Properties predicted by machine learning (not simulated directly).

With ML-r2SCAN shifted to the HSE06 gap, we obtain for Na2YTcN4 in I212121 an ideal solar cell efficiency η (thickness L = 0.5 μm, direct absorption) of 10.6 %.